Crystal & Space group & System & Theory & Remark & Result \\
\hline
Sr$_{3}$NiCu$_{2}$ & P-3m1, No. 164 & - & ML-r2SCAN meta-GGA & - & C$_{12}$ 20 GPa \\
Lu$_{2}$Bi$_{3}$ & P4/nmm, No. 129 & - & ML-r²SCAN+rVV10 & - & interband ε$_{2}$ at 2 eV 19.5 \\
AgTiP$_{2}$Se$_{6}$ & C2, No. 5 & calculated at 300 K & ML-r²SCAN+rVV10 & - & heat-carrier mean free path (median) 16.4 nm \\
BaZn$_{4}$Si$_{2}$Ge$_{3}$P$_{10}$ & C2, No. 5 & (100)-oriented surface & ML-r2SCAN meta-GGA & - & occupied surface-state energy relative to the VBM 0.160 eV \\
Cu$_{4}$Ni$_{6}$B$_{5}$Ru$_{4}$ & P-4m2, No. 115 & - & ML-r2SCAN meta-GGA & - & free-carrier plasma energy without interband screening 3.02 eV \\
amorphous B72C28 at 2.523 g/cm³ & - & - & ML-r²SCAN+rVV10 & a learned potential made the glass & average bond length 1.713 Å \\
C2/m ZnV2O6(10-1) on P4/nmm LaOF(101) & - & - & ML-r²SCAN+rVV10 with HSE06 band edges & - & conduction band offset E$_{c}$(ZnV$_{2}$O$_{6}$) − E$_{c}$(LaOF) -3.46 eV \\
La6In3B2Rh6Au8 & Amm2 & - & ML-r2SCAN meta-GGA & - & Q$_{LSP}$ (−ε′/ε″) at 633 nm 0.10 \\
LaMoTeN$_{2}$ & P2$_{1}$/c, No. 14 & - & ML-r2SCAN meta-GGA & - & C$_{66}$ 39.0 GPa \\
Sr$_{2}$Ca$_{10}$Zn$_{3}$As$_{10}$ & Ibam, No. 72 & - & ML-r²SCAN+rVV10 & - & C$_{33}$ 88 GPa \\
YSeF & R3m, No. 160 & - & ML-r²SCAN+rVV10 and r²SCAN & - & C$_{12}$ 56 GPa \\
ScZrSnC & P6$_{3}$mc, No. 186 & - & ML-r2SCAN meta-GGA & - & interband ε$_{2}$ at 0.5 eV 30.4 \\